Neural-network predictions.

With ML-HSE06, we obtain for InO8RbW2 (space group P2/c, No. 13) a predicted band gap Eg of 4.91 eV.
With ML-r2SCAN+rVV10, we obtain for Sb3Se6Te (space group P21/m, No. 11) a rigidity modulus of 10.2 GPa.
With ML-r2SCAN, we obtain for a crystalline Nb3YN4/a-HfO2 stack (remark: a learned potential made the glass; this method failed a lab check) an effective gate work function φm,eff of 3.52 eV.
Calculations on a largely disordered IrLu/a-Al2O3 stack with ML-r2SCAN (remark: a learned potential made the glass) yield a work of separation with slabs frozen at the interface geometry of 4.15 J m⁻².
Calculations on In0.0625Al0.875Ga0.0625As/In0.25Al0.75As0.75Sb0.25 on Al0.1875Ga0.8125As(001) with ML-HSE06 + spin-orbit coupling (remark: this method failed a lab check) yield a ΔEv (In0.0625Al0.875Ga0.0625As relative to In0.25Al0.75As0.75Sb0.25) of -0.62 eV.
With ML-r2SCAN, we obtain for CdGe2 (space group I4/mmm, No. 139) a plasma energy ħω_p of 7.42 eV.
Calculations on Al0.0625Ga0.9375As0.0625Sb0.9375/In0.8125Al0.1875As on Al0.5625Ga0.4375Sb(001) with ML-HSE06 + spin-orbit coupling (remark: this method failed a lab check) yield a ΔEc (In0.8125Al0.1875As relative to Al0.0625Ga0.9375As0.0625Sb0.9375) of -0.58 eV.
Calculations on a (110)-oriented surface of Ba2HoInSe5 (space group Cmc21, No. 36) with ML-r2SCAN+rVV10 (remark: 4f levels left out) yield an E_vac − E_VBM of 5.07 eV.
With ML-DD-RSH-CAM, we obtain for Br on S's site in TlGa5Sb2Te9S6 (space group R3) (remark: further charges may be stable) an E(0/+1) - E_VBM of 1.35 eV.
Calculations on V_Fe^{×} in Fe7La12PdZr (space group P3m1, No. 156) (Fe-rich chemical potentials) with ML-r2SCAN yield a formation energy of 0.26 eV.
Calculations on In0.3125Ga0.6875As/Ge on Ge(110) with ML-HSE06 + spin-orbit coupling (remark: this method failed a lab check) yield a ΔEv (In0.3125Ga0.6875As relative to Ge) of -0.39 eV.
Calculations on monolayer GeS on Pd(110) with ML-r2SCAN+rVV10 with HSE06 band edges (remark: this method failed a lab check) yield a Schottky barrier Φn of 1.14 eV.
With ML-r2SCAN, we obtain for FeSi7W4 (space group P4mm, No. 99) a bulk elastic modulus of 241 GPa.
Calculations on Ba2ClF7Zn2 (space group P21/m, No. 11) with ML-r2SCAN yield an optical dielectric constant calculated with r2SCAN of 2.60.
With ML-r2SCAN+U, with HSE06's ε∞, we obtain for La2NbO5 (space group Cmc21, No. 36) a static k value of 21.8.
With ML-r2SCAN, we obtain for silver nitrite (space group P21/c, No. 14) an average electron effective mass of 3.3 mₑ.
Calculations on GaI6V2 (space group C2/m, No. 12) with ML-r2SCAN+U+rVV10 yield an average electron effective mass of 2.07 mₑ.
With ML-r2SCAN, we obtain for amorphous Hf0.88Lu0.12O1.01N0.62 (remark: a learned potential made the glass) an ε(0) of 23.1.
Calculations on Au(110) (Fm-3m) grown on BiVO4(110) (C2/c) with ML-r2SCAN+rVV10 (remark: this method failed a lab check) yield a work of separation of 0.65 J m⁻².
With ML-r2SCAN, we obtain for Al2CaMg3Na2S8 (space group P1, No. 1) (remark: without LO-TO splitting) a highest phonon wavenumber at q = 0 (without LO–TO splitting) of 463 1/cm.
With ML-HSE06, we obtain for S_P in zinc diphosphide (space group P43212, No. 96) (remark: further charges may be stable) an E(0/+1) - E_VBM of 1.57 eV.
With ML-r2SCAN, we obtain for a crystalline AuZrN2/a-HfO2 stack, with 4.5 O/nm² at the interface (remark: a learned potential made the glass; this method failed a lab check) an effective gate work function φm,eff of 4.64 eV.
With ML-r2SCAN, we obtain for V_In^{×} in In2Ir (space group I4/mcm, No. 140) (In-rich chemical potentials) a formation energy of 1.43 eV.
With ML-r2SCAN+rVV10 with HSE06 band edges, we obtain for 1L ZrNCl contacted by Re(10-10) (remark: this method failed a lab check) a Schottky barrier Φn of 0.10 eV.